ML-r2SCAN meta-GGA gives Ba2Li4Zn9Ga4Si2O24 [Cm] a ΔE(VB1–VB2) of 0.01 eV.
ML-r²SCAN+U gives MgTcRuN6 [I4/mmm] a universal elastic anisotropy (AU) of 3.
ML-r²SCAN+rVV10 gives As2Ba5P [No. 15] an average volume per atom of 39 Å3/atom.
ML-r²SCAN shifted to the HSE06 gap gives SnTiO4 [P-1] an Abbe's number of 27.